A fitted model's guesses for materials that may not exist (not calculations)

We ran ML-r2SCAN meta-GGA on Ba2Sc2SiO7 [P21, #4] and found that its electron effective mass m* is 1.3 m_e.
When Eu2Mg(BO3)2 [Cccm] is calculated with ML-r2SCAN meta-GGA, the electron effective mass m* is 0.6 m_e.
We ran ML-r2SCAN+rVV10 on CsRb2VSe4 [I-42m, #121] and found that its electron effective mass m* is 1.6 m_e.
We ran ML-r2SCAN meta-GGA on Ti2H14C14O7 [Fmm2, #42] and found that its electron effective mass m* is 12 m_e.
When CaHf(PO4)2 [C2/m, #12] is calculated with ML-r2SCAN meta-GGA, the electron effective mass m* is 1.5 m_e.
When PH4YCl4 [C2/c, #15] is calculated with ML-r2SCAN+rVV10, the electron effective mass m* is 2.5 m_e.
We ran ML-r2SCAN+rVV10 on C11H16Cl2Pa2O2Zn [P-1, #2] and found that its electron effective mass m* is 39 m_e.
When FrHgYBr6 [P312, #149] is calculated with ML-r2SCAN+rVV10, the electron effective mass m* is 0.8 m_e.